Estimates for ideal, clean interfaces

[ML-estimated r2SCAN+rVV10] Im-3m Cr(100) on Fm-3m LaSb(100): work of separation per unit area = 1.5 J/m2
[ML-estimated r2SCAN+rVV10] X1 oxyorthosilicate-type La2SiO5(−101) covered by Ce(111) (remark: this method failed a lab check: a work of adhesion's change between two substrates): interface separation energy = 1.2 J/m2
[ML-estimated r2SCAN+rVV10] film of cubic Cu3Au(111) on MAX-phase Ti2GaN(10-11): work of separation per unit area = 2.5 J/m2
[ML-estimated r2SCAN+rVV10] Pm-3m ScAl3(110) on Fm-3m Rb2O(111) (remark: this method failed a lab check: work of separation): work of separation per unit area = 1.1 J/m2
[ML-estimated r2SCAN+rVV10] Cmcm TiSi2(010) on R-3m Bi2Se3(0001) (remark: this method failed a lab check: work of separation): work of separation per unit area = 1.3 J/m2
[ML-estimated r2SCAN+rVV10] P63/mcm Zr5Ge3(0001) on Imm2 SrSi6N8(010) (remark: this method failed a lab check: work of separation): work of separation per unit area = 2.1 J/m2
[ML-estimated r2SCAN+rVV10] film of hexagonal MgB2(10-10) on orthorhombic PdSe2(001) (remark: this method failed a lab check: work of separation): work of separation per unit area = 1.6 J/m2
[ML-estimated r2SCAN+rVV10] film of monoclinic HgCdO2(010) on cubic KZnF3(110): work of separation per unit area = 0.8 J/m2